Machine-learning estimates, not calculations

At the ML-hybrid DFT (HSE06) level, the complex formed by a barium-for-hafnium substitution and a lanthanum-for-hafnium substitution in monoclinic hafnium(IV) oxide shows a binding energy (positive if they attract) (Ba_Hf(+1) + La_Hf(0) → Ba_Hf–La_Hf(+1)) of 0.46 eV.

According to surrogate hybrid DFT (HSE06), Sn on B's site next to interstitial H in cubic BAs (F-43m) has a binding energy (positive if they attract) (Sn_B(+1) + H_i(0) → Sn_B–H_i(+1)) of 0.16 eV.

According to ML-hybrid DFT (HSE06), the complex formed by a hafnium-for-gallium substitution and a hafnium-for-indium substitution in CuAu-I ordered InGaAs2 (compositionally ordered alloy) has a binding energy (positive if they attract) (Fermi level at the conduction band's bottom) of -0.19 eV.

At the estimated hybrid DFT (HSE06) level, the complex formed by a lanthanum-for-tungsten substitution and a silicon-for-tungsten substitution in 2H-tungsten(IV) selenide shows a binding energy (positive if they attract) (La_W(-1) + Si_W(0) → La_W–Si_W(-1)) of 0.87 eV.